Surrogate-model predictions.

1. tetragonal Cd4HfHg2O12Zr2 (space group P4, no. 75): ML-r2SCAN, quasi-harmonic to first order average linear CTE at room temperature (r2SCAN) 7 ×10⁻⁶ K⁻¹
2. amorphous La0.9Y0.1O1.09N0.27 deposited on 1L WSe2: ML-r2SCAN with hybrid band edges (remark: a learned potential made the glass; this method failed a lab check) conduction band discontinuity (barrier for electrons) 2.3 eV